# Machine-learning estimates (not simulated directly)

When monoclinic ZrAg$_{2}$Te$_{5}$Se$_{2}$ in No. 12 is calculated with ML-r2SCAN meta-GGA, the predicted band gap is 0.00 eV.